Estimates for ideal, clean interfaces

Crystal; Method; Remark; Result
P4/mmm CuAu(101) on a P63/mmc Tm(0001) substrate; ML-r²SCAN+rVV10; -; separation work 3.5 J m-2
P-6m2 MoP(0001) on I4/mmm KAgO(101); ML-r²SCAN+rVV10; this method failed a lab check: work of separation; separation work 0.98 J m-2
Fd-3m LiZn(100) on a Fmmm Cs2P3(111) substrate; ML-r²SCAN+rVV10; this method failed a lab check: work of separation; separation work 0.44 J m-2
P63/mmc V2GaC(10-10) on an Immm Sr2PdO3(001) substrate; ML-r²SCAN+rVV10; this method failed a lab check: work of separation; separation work 1 J m-2
Pnma Co2Si(001) on I4/mmm In(110); ML-r²SCAN+rVV10; -; separation work 2.27 J m-2
Fd-3m Si(111) on a R-3m RbLuS2(0001) substrate; ML-r²SCAN+rVV10; -; separation work 0.35 J m-2
Pm-3m YbPd(111) on Pm-3m CuAu3(100); ML-r²SCAN+rVV10; -; separation work 2.97 J m-2
Pnma BaCu2Se2(101) on a P-3m1 CaZn2As2(0001) substrate; ML-r²SCAN+rVV10; -; separation work 0.78 J m-2
Pm-3m FeCo(110) on a R-3c Ni3C(01-12) substrate; ML-r²SCAN+rVV10; -; separation work 4.12 J m-2
Pm-3m YPt3(100) on an I4mm BaSrTi2O6(110) [perovskite (100)] substrate; ML-r²SCAN+rVV10; this method failed a lab check: work of separation; separation work 2.91 J m-2
Cmcm FeAl6(100) on a P42/nmc HfO2(100) substrate; ML-r²SCAN+rVV10; this method failed a lab check: work of separation; separation work 1.96 J m-2
Pm-3n Nb3Sn(111) on a Fd-3m Bi2Ir2O7(111) substrate; ML-r²SCAN+rVV10; -; separation work 3.58 J m-2
I4/mcm Ir3Si(101) on a Fm-3m Pt(100) substrate; ML-r²SCAN+rVV10; -; separation work 4.66 J m-2
P212121 Ag2GeO3(010) on Pnma SnSe(100); ML-r²SCAN+rVV10; -; separation work 0.83 J m-2
Be(0001) on a ZrO2-terminated BaZrO3(001) substrate; ML-r²SCAN+rVV10; this method failed a lab check: a work of adhesion's change between two substrates; ideal work of separation (W_sep) 0.94 J m-2
I4/mmm Pt2Si(112) on a P6/mmm LaCu2(10-11) substrate; ML-r²SCAN+rVV10; -; separation work 2.95 J m-2